- GeSiAsSeS glass (atomic ratio Ge:Si:As:Se:S = 27:13:11:27:22): ML-DFT-HSE06 (remark: a learned potential made the glass) predicted electronic gap not counting tail states 2.15 eV
- Mg–Ta–O glass (38.2 at.% Mg, 6.7 at.% Ta and 55.1 at.% O): ML-DFT-r2SCAN (remark: a learned potential made the glass) predicted bandgap energy with band tails included 3.73 eV
- Ti–La–Ta–Si–O glass (17.6 at.% Ti, 13.4 at.% La, 2.5 at.% Ta, 1.8 at.% Si and 64.9 at.% O): ML-DFT-r2SCAN (remark: a learned potential made the glass) predicted bandgap energy with band tails included 3.38 eV
- Si–Al–O–N glass (21 at.% Si, 18.6 at.% Al, 41 at.% O and 19.3 at.% N): ML-DFT-HSE06 (remark: a learned potential made the glass) predicted bandgap energy with band tails included 4.48 eV
- GeTeS glass (atomic ratio Ge:Te:S = 35:15:50): ML-r2SCAN+D3 (remark: a learned potential made the glass) predicted electronic gap not counting tail states 1.64 eV
- Ge–Ti–O glass (29.3 at.% Ge, 4 at.% Ti and 66.7 at.% O): ML-DFT-HSE06 (remark: a learned potential made the glass) predicted bandgap energy with band tails included 4.86 eV
- GaSbTe glass (atomic ratio Ga:Sb:Te = 18:35:47): ML-DFT-HSE06 (remark: a learned potential made the glass) predicted electronic gap not counting tail states 1.33 eV
- GaSiSbTeS glass (atomic ratio Ga:Si:Sb:Te:S = 24:12:24:10:30): ML-r2SCAN+D3 (remark: a learned potential made the glass) predicted electronic gap not counting tail states 1.45 eV